compound, functional, remark, work of separation W_sep without relaxation [J m⁻²]
GaCa/a-Al2O3, ML-r²SCAN, a learned potential made the glass, 2.2
Mo3Ni/a-Al2O3, ML-r²SCAN, a learned potential made the glass, 2.1
Ta3Zn/a-HfO2, ML-r²SCAN, a learned potential made the glass, 2.4
Fe3Y/a-ZrO2, ML-r²SCAN, a learned potential made the glass, 3.4
"crystalline VN/a-Al2O3, with 7 interfacial O atoms per nm²", ML-r²SCAN, a learned potential made the glass, 2.9
Cd3Ta on amorphous SiO2, ML-r²SCAN, a learned potential made the glass, 0.2
Pt3Y/a-HfO2, ML-r²SCAN, a learned potential made the glass, 2.5
crystalline Hf3TaN4 on amorphous ZrO2, ML-r²SCAN, a learned potential made the glass, 1.6
"crystalline Ti3Pt/a-HfO2, with 2 interfacial O atoms per nm²", ML-r²SCAN, a learned potential made the glass, 4.3
"largely disordered IrTi/a-HfO2, with 7 interfacial O atoms per nm²", ML-r²SCAN, a learned potential made the glass, 3.9
"largely disordered BeTa/a-ZrO2, with 7 interfacial O atoms per nm²", ML-r²SCAN, a learned potential made the glass, 3.0
"IrMg/a-HfO2, with 4.5 interfacial O atoms per nm²", ML-r²SCAN, a learned potential made the glass, 3.8
"crystalline CrGa/a-HfO2, with 2 interfacial O atoms per nm²", ML-r²SCAN, a learned potential made the glass, 1.9
"largely disordered Sc3Ag/a-Al2O3, with 7 interfacial O atoms per nm²", ML-r²SCAN, a learned potential made the glass, 3.2
Pd3Ga on amorphous ZrO2, ML-r²SCAN, a learned potential made the glass, 1.0
"Ru3Mo/a-Al2O3, with 4.5 interfacial O atoms per nm²", ML-r²SCAN, a learned potential made the glass, 1.9
Mo3Mn/a-Al2O3, ML-r²SCAN, a learned potential made the glass, 2.3
"VZr/a-ZrO2, with 2 interfacial O atoms per nm²", ML-r²SCAN, a learned potential made the glass, 4.2
"crystalline AgIr/a-ZrO2, with 2 interfacial O atoms per nm²", ML-r²SCAN, a learned potential made the glass, 2.0
IrSn/a-Al2O3, ML-r²SCAN, a learned potential made the glass, 0.5
CdAl/a-Al2O3, ML-r²SCAN, a learned potential made the glass, 1.1
"largely disordered Tc3Tl/a-HfO2, with 7 interfacial O atoms per nm²", ML-r²SCAN, a learned potential made the glass, 2.5
"crystalline HfAlC2/a-ZrO2, with 2 interfacial O atoms per nm²", ML-r²SCAN, a learned potential made the glass, 4.2
Zn/a-Al2O3, ML-r²SCAN, a learned potential made the glass, 0.7
crystalline WZrN2/a-ZrO2, ML-r²SCAN, a learned potential made the glass, 1.7
crystalline VTa/a-Al2O3, ML-r²SCAN, a learned potential made the glass, 3.6
crystalline WOsC2 on amorphous ZrO2, ML-r²SCAN, a learned potential made the glass, 1.8
crystalline V/a-HfSiO4, ML-r²SCAN, a learned potential made the glass, 2.8
Nb3Ir/a-Al2O3, ML-r²SCAN, a learned potential made the glass, 2.7
crystalline Mo3HfN4/a-Al2O3, ML-r²SCAN, a learned potential made the glass, 1.7
crystalline NbTaN2/a-HfO2, ML-r²SCAN, a learned potential made the glass, 1.5
LaCa/a-HfO2, ML-r²SCAN, a learned potential made the glass, 2.9